In place of calculations or measurements, all entries below give a machine-learned model's estimate of what the named method would yield. Some random noise has been added.

The binding energy (positive if they attract) (between neutral defects) obtained with ML-estimated HSE06 for the H_{i}–Zr_{Si} complex in zinc-blende Si0.5Ge0.5 (F-43m, alloy with ordered site occupancy) is 1.2 eV.
Turning to C(S)–In(Zn) in zincblende ZnS, the ML-estimated HSE06 binding energy for neutral pair from neutral constituents (isolated defects minus complex) amounts to 3.88 eV.
In ML-estimated HSE06, the binding energy (positive means attraction) for neutral defects associated with an As–F defect pair (As_F–F_i) in cubic CaF2 is about 3.0 eV.
Applied to substitutional Ga on the Si site sitting between the alpha-FeSi2 (tetragonal) film and the SiGe (001) surface (remark: an idealized interface), ML-estimated r2SCAN gives the interface segregation energy (lowest-energy interface site minus semiconductor bulk site) as about -0.1 eV.
At the ML-estimated HSE06 level, the binding energy (positive if they attract) (between neutral defects) for a defect pair of a Na-for-Al substitution and a Mo-for-Al substitution in alpha-aluminium oxide is about 2.6 eV.
For O on Si's site next to Pd on Si's site in diamond cubic Si (Fd-3m), the ML-estimated HSE06 E_b (positive = bound) for neutral pair from neutral constituents is 2.0 eV.
The ML-estimated HSE06 neutral-interstitial binding energy for the defect in diamond-cubic Ge (Fd-3m) made by adding an interstitial Li atom to a vacancy with three Si on neighbouring lattice sites is 1.4 eV.
If you need the dopant segregation energy (positive if the dopant prefers the semiconductor interior to every interface site) for interstitial vanadium located at the Si (110)/TaRh3 boundary (remark: an idealized interface), ML-estimated r2SCAN gives about -2.2 eV.
The binding energy (positive if they attract) (between neutral defects) that ML-estimated HSE06 assigns to Nb on Ge's site next to interstitial vanadium in zinc-blende SiGe (F-43m, an ordered alloy) is about 1.4 eV.
For a system consisting of a silver–tin defect pair (Ag<sub>Si</sub>–Sn<sub>Ge</sub>) in zinc-blende SiGe (alloy with ordered site occupancy), the ML-estimated HSE06 binding energy (positive if bound) for neutral defects is -0.1 eV.
Within the ML-estimated HSE06 approximation, the pairing energy (neutral defects, energy cost of separating the pair) for the complex formed by the La vacancy and the Ti interstitial in rhombohedral LaAlO3 takes the value about 10.16 eV.
[ML-estimated r2SCAN] The dopant segregation energy for the Cu/SiGe (110) interface with interstitial Cu (remark: an idealized interface) is -1.5 eV.
Using ML-estimated r2SCAN, we find that the relaxed work of separation (impurity left on the energetically preferred surface) for the interface between NiAl (110) and WSi2 (001) containing S impurities at 7.3e14 cm⁻² (remark: not checked against measurements) is 0.5 J/m2.
Turning to H_As-Ta_i in B3 aluminium arsenide, the ML-estimated HSE06 complex binding energy (neutral defects, positive if bound) amounts to 2.14 eV.
For the Ir (001)/VN (110) interface with 3.5 C atoms per square nanometre (remark: this method has passed no lab check, and failed one on pairs that react), the relaxed work of adhesion expected from ML-estimated r²SCAN+rVV10 is 3.16 J/m2.
Within the ML-estimated HSE06 approximation, the binding energy Eb for neutral pair from neutral constituents (isolated defects minus complex) for the tin–tellurium complex (Sn_B–Te_As) in cubic BAs takes the value -0.09 eV.
